Estimates, from a fitted model

For each compound: ML-estimated fundamental gap [electronvolts]; ML-estimated Debye characteristic temperature [K]; ML-estimated volume per atom [Å³]; ML-estimated modulus of rigidity [gigapascals]
PbLi2Ge3O9 is 3.45 411 11.71 44.5
Ga0.97In0.03As0.059Sb0.941 is 0.65 270 28.3 32.9
SmAgSe2O8 (P-1) is 3.62 295 14.05 25.6
Rb6Cu2O5 is 1.37 200 22.0 11.8
Sr2BaAs2 is 1.63 204 35.5 18.7
Li0.1Na0.9TiTaO5 is 3.49 439 12.87 52
BaLa2WO7 is 3.68 343 14.83 50
Li3SbS4 is 2.83 292 21.4 13.0